Predictions of a model fitted to DFT for real and hypothetical materials (not simulated directly):

amorphous Ga44Sb17Se39; ML-r²SCAN with HSE06's shift (remark: a learned potential made the glass; this method failed a lab check); estimated optical band gap (Tauc): 0.9 eV
YNi₃/SiGe (100) interface; ML-DFT (r2SCAN); specific interface energy γi: -0.4 J/m²
Y2GeSe4 (space group C2/m), (20-1) surface, from the bulk band edges; ML-hybrid DFT (HSE06); ionization potential (IP): 5.2 eV
orthorhombic GeS (301) (space group No. 62); ML-r²SCAN+rVV10; surface energy per unit area: 0.4 J/m²
Na4Cu3NiO8 (space group R-3m); ML-r²SCAN+U; hole effective mass: 3.1 m_e
a-SiO₂/a-HfO₂ (oxide layer: 50% Dy + 50% B); ML-DFT (r2SCAN) (remark: a learned potential made the glass; this method failed a lab check; the HfO2 is largely crystalline); ΔVth: -0.26 V
Pm-3m CsPbCl3(100) on I-42d ZnCN2(100), fit 2; ML-r²SCAN+rVV10 (remark: this method failed a lab check); work of separation W_sep: 0.5 J/m²
RuO2 on GaN(0001); ML-r²SCAN with HSE06 band edges (remark: this method failed a lab check); n-type Schottky barrier height: 1.1 eV